Machine-learning estimates, not calculations

At the ML-estimated r²SCAN+rVV10 level, a film of Ti3B4 (001) on CdCN2 (01-12) (remark: this method failed a lab check: work of separation) shows a work of separation of 2.11 J/m^2.
According to ML-estimated r²SCAN+rVV10, a film of LaCuO3 (01-12) on CoSi2 (110) has a work of separation of 4.66 J/m^2.
At the ML-estimated r²SCAN+rVV10 level, a film of ZrTe3 (001) on ZnCl2 (110) (remark: this method failed a lab check: work of separation) shows a work of separation of 0.2 J/m^2.
According to ML-estimated r²SCAN+rVV10, a film of NdTe (100) on YMg (111) has a work of separation of 1.29 J/m^2.
According to ML-estimated r²SCAN+rVV10, a film of CuS (0001) on CaCO3 (0001) (remark: this method failed a lab check: work of separation) has a work of separation of 0.57 J/m^2.
According to ML-estimated r²SCAN+rVV10, a film of Ni3Se2 (10-11) on ZnAl2O4 (110) (remark: this method failed a lab check: work of separation) has a work of separation of 0.9 J/m^2.
At the ML-estimated r²SCAN+rVV10 level, Pm-3m PdCu3(111) on Pm-3m MgPd(111) shows a work of separation of 2.9 J/m^2.
According to ML-estimated r²SCAN+rVV10, a film of CaO2 (001) on CaBr2 (110) has a work of separation of 0.23 J/m^2.
At the ML-estimated r²SCAN+rVV10 level, Pnma PdGe(101) on P21/c La2SiO5(010) (remark: this method failed a lab check: work of separation) shows a work of separation of 0.96 J/m^2.
According to ML-estimated r²SCAN+rVV10, a film of Mo (111) on Sb2Te (0001) has a work of separation of 2.82 J/m^2.
According to ML-estimated r²SCAN+rVV10, a film of Nb3Si (100) on ThN (100) has a work of separation of 2.94 J/m^2.
At the ML-estimated r²SCAN+rVV10 level, a film of LaPb3 (110) on YZn (110) shows a work of separation of 2.06 J/m^2.